Estimates for ideal, clean interfaces

- orthorhombic CrSBr(001) covered by cubic Rb2SnCl6(100): ML-r²SCAN+rVV10 work of interfacial separation 0.16 J m-2
- Fm-3m Co2MnSi(111) on R-3m BaSiF6(11-20): ML-r²SCAN+rVV10 (remark: this method failed a lab check: work of separation) work of interfacial separation 0.51 J m-2
- tetragonal BaWO4(001) covered by rhombohedral NaLuS2(10-14): ML-r²SCAN+rVV10 work of interfacial separation 0.92 J m-2
- tetragonal Ga2Te5(101) covered by cubic CuAu3(100): ML-r²SCAN+rVV10 (remark: this method failed a lab check: work of separation) work of interfacial separation 1.37 J m-2
- rhombohedral TlErS2(0001) covered by hexagonal Mg(0001): ML-r²SCAN+rVV10 (remark: this method failed a lab check: work of separation) work of interfacial separation 0.33 J m-2
- orthorhombic BaSiN2(010) covered by cubic HoTl(100): ML-r²SCAN+rVV10 (remark: this method failed a lab check: work of separation) work of interfacial separation 1.11 J m-2
- Fm-3m NaBr(100) on I-42d CdSnAs2(110): ML-r²SCAN+rVV10 work of interfacial separation 0.29 J m-2
- rhombohedral Ca2PI(0001) covered by tetragonal Dy2O2Te(103): ML-r²SCAN+rVV10 work of interfacial separation 0.24 J m-2
- P-6m2 NbN(10-11) on Pnnm OsP2(001): ML-r²SCAN+rVV10 (remark: this method failed a lab check: work of separation) work of interfacial separation 3.58 J m-2
- cubic BeTe(100) covered by tetragonal NdSF(001): ML-r²SCAN+rVV10 work of interfacial separation 1.05 J m-2
- trigonal Ag2BaS2(0001) covered by hexagonal Ru7B3(0001): ML-r²SCAN+rVV10 (remark: this method failed a lab check: work of separation) work of interfacial separation 2.21 J m-2
- cubic BaO(100) covered by hexagonal Co(0001): ML-r²SCAN+rVV10 (remark: this method failed a lab check: work of separation) work of interfacial separation 0.8 J m-2
- P63/mmc Ru(10-10) on P4mm BaTiO3(110): ML-r²SCAN+rVV10 (remark: this method failed a lab check: work of separation) work of interfacial separation 1.67 J m-2
- orthorhombic CdP2(100) covered by cubic DyH2(110): ML-r²SCAN+rVV10 (remark: this method failed a lab check: work of separation) work of interfacial separation 1.2 J m-2
- P4/mmm FePt(001) on P63/mmc AuSn(10-10): ML-r²SCAN+rVV10 work of interfacial separation 2.81 J m-2
- hexagonal ZnS(0001)A covered by trigonal ZrSe2(0001): ML-r²SCAN+rVV10 work of interfacial separation 0.15 J m-2